Machine-learning estimates, not calculations

At the ML-predicted HSE06 level, the Zn_Ga-F_i pair in zinc-blende GaAs (remark: shallow levels aren't counted) shows a 0/-2 level relative to the VBM of 0.61 eV. According to surrogate HSE06, the Al_C-Ge_Si complex in 4H-SiC (remark: shallow levels aren't counted) has a +2/+1 ionization level above the VBM of 0.36 eV. At the ML-predicted HSE06 level, the first-neighbour pair formed by one Sn atom in place of a host Al atom and Sn substituting for Al in zinc-blende AlAs [F-43m] shows a neutral-state association energy of -0.27 eV. At the estimated HSE06 level, a complex of iodine on the oxygen site and silicon replacing a hafnium atom in monoclinic HfO2 shows a charge-neutral pair binding energy of 2.34 eV.